Machine-learning estimates, not calculations

When P-3m1 AgScSe2(10-12) on top of Pmc2_1 ScAlN2(010) [wurtzite (10-10)] is calculated with ML-r2SCAN+rVV10, the work of separation is 1.34 J m⁻².
We ran ML-r2SCAN+rVV10 on P2_13 CoSi(110) on top of P6_3/mcm Hf5Ge3(10-10) and found that its work of separation is 4.02 J m⁻².
We ran ML-r2SCAN+rVV10 on Pmmn Cu3Sn(021) on top of P6_3/mmc Zr(0001) and found that its work of separation is 3.16 J m⁻².
We ran ML-r2SCAN+rVV10 on P6_3/mmc CrSb(0001) on top of Fd-3m SrPd2(111) and found that its work of separation is 1.71 J m⁻².
When Cd(0001) on ThO2(111) (fluorite structure) is calculated with ML-r2SCAN+rVV10 (remark: this method failed a lab check: a work of adhesion's change between two substrates), the work of separation is 0.48 J m⁻².
When I4/mcm TiSb2(110) on top of Fm-3m Na2O(110) is calculated with ML-r2SCAN+rVV10 (remark: this method failed a lab check: work of separation), the work of separation is 0.97 J m⁻².
When P63/mmc Mo2GaC(10-12) on I4/mcm Hf2Si(211) is calculated with ML-r2SCAN+rVV10, the work of separation is 3.71 J m⁻².
When Pm-3m NiAl(110) on top of Amm2 BaTiO3(100) is calculated with ML-r2SCAN+rVV10 (remark: this method failed a lab check: work of separation), the work of separation is 1.69 J m⁻².
We ran ML-r2SCAN+rVV10 on CuPd(110)/Sb2O3(100) (valentinite type) (remark: this method failed a lab check: a work of adhesion's change between two substrates) and found that its work of separation is 0.75 J m⁻².
We ran ML-r2SCAN+rVV10 on Pm-3m TiRu(110) on P42/nmc Nb4O5(101) and found that its work of separation is 3.01 J m⁻².
We ran ML-r2SCAN+rVV10 on Pm-3m BaMoO3(100) on top of Fm-3m Al(110) and found that its work of separation is 1.88 J m⁻².
When I4/mcm Mo5Ge3(101) on top of Pnma IrGe(011) is calculated with ML-r2SCAN+rVV10, the work of separation is 3.23 J m⁻².